Estimated by a model fitted to DFT

P21/m HfS3(001) on Cc Cu2SiS3(010) was studied in surrogate r2SCAN+rVV10, where its work of separation per unit area equals 0.29 J/m².
the Fm$\bar{3}$m Rh(110)/F$\bar{4}$3m AlP(100) interface was studied in surrogate r2SCAN+rVV10 (remark: this method failed a lab check: work of separation), where its work of separation per unit area equals 4.12 J/m².
Ca(111) on RuSi(110) (caesium chloride structure) was studied in surrogate r2SCAN+rVV10 (remark: this method has passed no lab check, and failed one on pairs that react), where its interface separation energy equals 2.21 J/m².
Within surrogate r2SCAN+rVV10, P3221 SiO2(01-11) on R-3m RbSmO2(0001) is found to have a work of separation per unit area of 0.81 J/m².
the Fd$\bar{3}$m Bi$_2$Sn$_2$O$_7$(110)/Pnma YF$_3$(010) interface was studied in surrogate r2SCAN+rVV10, where its work of separation per unit area equals 0.53 J/m².
Within surrogate r2SCAN+rVV10, the P4/mbm Nb$_3$B$_2$(100)/Imm2 Cu$_2$GeTe$_3$(010) interface is found to have a work of separation per unit area of 3.02 J/m².
Within surrogate r2SCAN+rVV10, I-4 Ni3P(110) on Pm-3n V3Sb(110) is found to have a work of separation per unit area of 4.67 J/m².
the Imma Zn$_2$SnO$_4$(101) [spinel (111)]/Pnma LaYO$_3$(110) interface was studied in surrogate r2SCAN+rVV10, where its work of separation per unit area equals 1.96 J/m².
Within surrogate r2SCAN+rVV10, the P4/nmm TaMoN(001)/Immm CsO(011) interface (remark: this method failed a lab check: work of separation) is found to have a work of separation per unit area of 0.41 J/m².
Pm-3m ScPd3(111) on Pm-3m Ni3Si(111) was studied in surrogate r2SCAN+rVV10, where its work of separation per unit area equals 3.62 J/m².
the Pnma ZrPtGe(001)/P2/c GdTaO$_4$(010) interface was studied in surrogate r2SCAN+rVV10 (remark: this method failed a lab check: work of separation), where its work of separation per unit area equals 1.19 J/m².
P63/mmc PdTe(0001) on Pm-3m VTc(100) was studied in surrogate r2SCAN+rVV10, where its work of separation per unit area equals 3.76 J/m².
Within surrogate r2SCAN+rVV10, P63/mmc Be(0001) on P21212 As2SO6(001) (remark: this method failed a lab check: work of separation) is found to have a work of separation per unit area of 0.5 J/m².
Within surrogate r2SCAN+rVV10, the I4$_1$/amd Sn(110)/I$\bar{4}$2d AgAlTe$_2$(101) interface (remark: this method failed a lab check: work of separation) is found to have a work of separation per unit area of 0.68 J/m².
the Fm$\bar{3}$m HoTe(100)/Im$\bar{3}$m Mo(100) interface was studied in surrogate r2SCAN+rVV10, where its work of separation per unit area equals 2.71 J/m².
Pm-3m HfIr3(111) on Fm-3m Al(110) was studied in surrogate r2SCAN+rVV10, where its work of separation per unit area equals 4.03 J/m².
Within surrogate r2SCAN+rVV10, the I4/m Zr$_5$Te$_4$(110)/C2/c Bi$_2$Ti$_4$O$_{11}$(100) interface (remark: this method failed a lab check: work of separation) is found to have a work of separation per unit area of 0.7 J/m².
Within surrogate r2SCAN+rVV10, the F$\bar{4}$3m BeTe(110)/R$\bar{3}$m Bi$_2$Te$_3$(0001) interface is found to have a work of separation per unit area of 0.21 J/m².
the P$\bar{3}$m1 MgBr$_2$(0001)/R$\bar{3}$m Sb$_2$Te$_3$(0001) interface was studied in surrogate r2SCAN+rVV10, where its work of separation per unit area equals 0.2 J/m².
P-6m2 WN(0001) on I4/mmm Ba2ZrO4(001) was studied in surrogate r2SCAN+rVV10 (remark: this method failed a lab check: work of separation), where its work of separation per unit area equals 1.26 J/m².
Within surrogate r2SCAN+rVV10, a Mo(110)/ZrO$_2$(111) (baddeleyite type) stack (remark: this method failed a lab check: a work of adhesion's change between two substrates) is found to have an interface separation energy of 1.8 J/m².
Within surrogate r2SCAN+rVV10, the P4/mmm CoPt(101)/Pm$\bar{3}$m YbIn(111) interface is found to have a work of separation per unit area of 2.97 J/m².
the Fm$\bar{3}$m RbF(100)/F$\bar{4}$3m ZnS(100) interface was studied in surrogate r2SCAN+rVV10, where its work of separation per unit area equals 0.63 J/m².
the Fd$\bar{3}$m PrPt$_2$(100)/R$\bar{3}$m Ti$_5$Al$_2$C$_3$(0001) interface was studied in surrogate r2SCAN+rVV10, where its work of separation per unit area equals 3.8 J/m².